GaRuSe (2L) | ML-r2SCAN+rVV10 (remark: this method failed a lab check) | energy per unit area required to separate the layers 0.421 J/m2
monoclinic CoCr₇N₈ (P2/m) | ML-r²SCAN | estimated bandgap energy 0.00 eV
TiTa2C3 (I4/mmm) | ML-r²SCAN | bulk resistivity at room temperature 18.8 micro-ohm cm
(01-11)-oriented trigonal RuAg₂ surface (P-3m1) | ML-r²SCAN | surface energy γ 1.14 J/m2